Predictions of a model fitted to DFT (not calculations):

| crystal | space group | case | functional | remark | trap level Et − Ev (0/-) [eV] |
|---|---|---|---|---|---|
| In4Al3N7 (indium aluminum nitride) | P3 | indium antisite on the nitrogen site | ML-HSE06 | further charges may be stable | 2.39 |